rhodium, isolated Co solute atom by ML-r2SCAN meta-GGA -> heat of solution from its element 0.16 eV